Output of a DFT surrogate for real and hypothetical materials.

At the ML-r2SCAN level, SrPt3Ge [Cmcm] shows a C44 of 39.8 GPa. At the ML-r2SCAN level, La2PtNi3 [Cmmm, #65] shows an unscreened intraband plasma energy of 3.07 eV.